Task: estimate the ML-DFT (r2SCAN) result for Ca$_{2}$Sc$_{4}$Nb$_{4}$Zn$_{12}$Ag$_{3}$ [P6/mmm].
Answer: square root of the mean-square Fermi velocity 2.98 ×10⁵ m/s

Task: estimate the ML-r²SCAN+U result for Ac$_{4}$NiMn$_{3}$O$_{12}$ [I4$_{1}$/a].
Answer: square root of the mean-square Fermi velocity 5.07 ×10⁵ m/s

Q: What does ML-DFT (r2SCAN) give for Pd$_{3}$Ag$_{8}$ [C2/m]?
A: The square root of the mean-square Fermi velocity is 10.1 ×10⁵ m/s.

Q: What does ML-DFT (r2SCAN) give for La$_{2}$GaGe [Amm2]?
A: The square root of the mean-square Fermi velocity is 3.72 ×10⁵ m/s.